Estimates for ideal, clean interfaces

| compound | functional | remark | work of separation [J/m2] |
|---|---|---|---|
| Fddd RuGa2(010) on C2/m MgV2O6(001) | ML-r2SCAN+rVV10 | - | 0.73 |
| Zr (0001) bonded to Mo-terminated Mo2B (001) | ML-r2SCAN+rVV10 | this method has passed no lab check, and failed one on pairs that react | 4.61 |
| Pm-3m Cu3Au(111) on Pm-3m ThTe(111) | ML-r2SCAN+rVV10 | - | 2.59 |
| Pm-3m HfRu(100) on R-3m YOF(0001) | ML-r2SCAN+rVV10 | this method failed a lab check: work of separation | 1.1 |
| film of orthorhombic Mo2C (111) on fcc Co (111) | ML-r2SCAN+rVV10 | - | 3.77 |
| P21/m MoTe2(001) on P63mc CdSe(10-10) | ML-r2SCAN+rVV10 | this method failed a lab check: work of separation | 0.27 |
| film of rhombohedral KSmS2 (10-11) on rhombohedral NaLuS2 (10-14) | ML-r2SCAN+rVV10 | - | 0.46 |
| film of tetragonal MgF2 (100) on tetragonal CaHI (001) | ML-r2SCAN+rVV10 | - | 0.17 |
| film of CrB-type NiB (010) on cubic VN (100) | ML-r2SCAN+rVV10 | - | 2.57 |
| film of hexagonal LaGa2 (0001) on antifluorite Na2Te (111) | ML-r2SCAN+rVV10 | this method failed a lab check: work of separation | 0.6 |
| film of cubic Ca3BiN (110) on orthorhombic Si2N2O (110) | ML-r2SCAN+rVV10 | - | 1.8 |
| film of cubic V3Sn (100) on monoclinic ScTaO4 (110) | ML-r2SCAN+rVV10 | this method failed a lab check: work of separation | 1.91 |
| P21/m Pt6Si5(001) on Pnma Ni2Ge(100) | ML-r2SCAN+rVV10 | - | 2.77 |
| AgMg(110) on Ca-ended CaTiO3(010) (orthorhombic perovskite structure) | ML-r2SCAN+rVV10 | this method failed a lab check: a work of adhesion's change between two substrates | 0.95 |
| film of trigonal ZrS2 (0001) on rhombohedral Bi2Se3 (0001) | ML-r2SCAN+rVV10 | - | 0.24 |
| Pm-3m LaCd(111) on I4/mcm CuAl2(110) | ML-r2SCAN+rVV10 | - | 2.3 |
| Cmcm CaAg(001) on Fm-3m Pt(100) | ML-r2SCAN+rVV10 | - | 3.69 |
| film of L12 ThRh3 (111) on cubic Ba2MgWO6 (111) | ML-r2SCAN+rVV10 | this method failed a lab check: work of separation | 2.15 |
| film of cubic SnF3 (110) on cubic ZnGa2O4 (110) | ML-r2SCAN+rVV10 | - | 1.14 |
| film of L21 Co2FeAl (100) on orthorhombic K2PtS2 (011) | ML-r2SCAN+rVV10 | this method failed a lab check: work of separation | 1.35 |
| Pm-3m YPt3(110) on I4/mmm Bi2O2Se(103) | ML-r2SCAN+rVV10 | this method failed a lab check: work of separation | 1.9 |
| RuAl (110) bonded to α-silicon nitride-structured Si3N4 (0001) | ML-r2SCAN+rVV10 | this method failed its lab check | 2.21 |
| film of 1T-PtTe2 (0001) on rhombohedral NaHoS2 (0001) | ML-r2SCAN+rVV10 | this method failed a lab check: work of separation | 0.32 |
| film of tetragonal ZnSnP2 (110) on tetragonal Ba2ZnN2 (001) | ML-r2SCAN+rVV10 | - | 0.97 |